At the ML-r2SCAN with HSE06 band edges level, Au3Zn/Si(001) (remark: this method failed a lab check) shows an Ec − EF at the interface of 0.67 eV.

According to ML-r2SCAN+rVV10, the FeCo(110)/FeBO3(0001) interface (remark: this method failed a lab check) has a work of separation of 1.68 J m-2.

At the ML-r2SCAN+rVV10 with HSE06 band edges level, an In antisite on the Cd site in CdIn2GeP4 [#121] (remark: further charges may be stable) shows a (+1/0) CTL above the VBM of 1.52 eV.

According to ML-r2SCAN, Mg3HgZn2As4 [#105] has a rigidity modulus of 25.5 GPa.

According to ML-HSE06 + spin-orbit coupling, the SiGe (96.875% Ge)/Ge interface, (001) orientation, at the in-plane lattice constant of In0.125Ga0.875As (remark: this method failed a lab check) has a valence band offset (Si0.03125Ge0.96875 relative to Ge) of -0.02 eV.

According to ML-HSE06, Tb3Mg2Hg2As3Se13(150) [#36] (from the bulk band edges) (remark: 4f levels left out) has a VBM depth below vacuum of 5.89 eV.

At the ML-r2SCAN level, Bi5Se7 [C2/m] shows a rigidity modulus of 9.6 GPa.

At the ML-r2SCAN level, Mg6Mn8Nb4C3N3 [#15] shows a Drude plasma energy ħΩ_p of 1.54 eV.

According to ML-r2SCAN, Mn3ZrS5(10-1) [#13] (from the bulk band edges) has a VBM depth below vacuum of 5.19 eV.

At the ML-r2SCAN level, amorphous Si73Ta20Ga7 oxynitride with 50% N (remark: a learned potential made the glass) shows a static k value of 9.1.

According to ML-r2SCAN, KTiIn2(010) [#63] has a surface energy of 0.18 J m-2.

According to ML-r2SCAN+rVV10, NaPbAsO3F(OH) in bilayer form (remark: this method failed a lab check) has a work of separation of 0.501 J m-2.

According to ML-PBEsol, K3SiSnC12 [#193] has a rigidity modulus of 53 GPa.

According to ML-r2SCAN+rVV10, In2SbSe5 [#7] has a bulk modulus B0 of 22.9 GPa.

According to ML-PBEsol, La10Co10Si2Sn5Ge3C5 [#8] has a bulk modulus B0 of 96 GPa.

At the ML-r2SCAN+rVV10 with HSE06 band edges level, P63/mmc Tl(0001) on P-4m2 AlInAs2(100) [zincblende (110)], fit 2 (remark: this method failed a lab check) shows an Ec − EF at the interface of 0.76 eV.